* In<sub>0.4375</sub>Al<sub>0.0625</sub>Ga<sub>0.5</sub>P/Ga<sub>0.875</sub>In<sub>0.125</sub>As heterojunction, (001) orientation, at the in-plane lattice constant of InP: ML-HSE06+SOC (remark: this method failed a lab check) VBM of In<sub>0.4375</sub>Al<sub>0.0625</sub>Ga<sub>0.5</sub>P relative to In<sub>0.125</sub>Ga<sub>0.875</sub>As -0.4 eV
* YAP (yttrium monoaluminate), (201) face: an ML model of the study of adsorption in HSE06+D4 (starting from r²SCAN's structures) energy of adsorption of fluorine from D4-corrected HSE06 0.3 eV
* cubic V<sub>3</sub>Sb (100)/orthorhombic KO (110) interface: ML-r²SCAN+rVV10 with HSE06 band edges (remark: this method failed a lab check) electron Schottky barrier 1.8 eV
* amorphous Si<sub>0.71</sub>Sr<sub>0.29</sub>O<sub>0.366</sub>N<sub>0.896</sub>: ML-r²SCAN+rVV10 (remark: a learned potential made the glass) Young's modulus 124 GPa
* cubic Nb<sub>3</sub>Sc<sub>6</sub>Ge<sub>5</sub>B<sub>2</sub>Se<sub>4</sub> in Pm-3m, No. 221: ML-r2SCAN meta-GGA E<sub>form</sub> -1.0 eV/atom
* ML MoSe<sub>2</sub>/Ti<sub>2</sub>CCl<sub>2</sub>: ML-r²SCAN+rVV10 unrelaxed W<sub>sep</sub> 0.3 J/m²
* Ir(111) on YTaO4(−111) (M′-fergusonite structure): ML-r²SCAN+rVV10 with HSE06 band edges electron Schottky barrier 2.4 eV
* hexagonal lithium scandium oxide in P6<sub>3</sub>/mmc, No. 194: ML-r2SCAN meta-GGA κ<sub>L</sub> (avg., isotopically pure, 300 K, r2SCAN-BTE) 7 W/m-K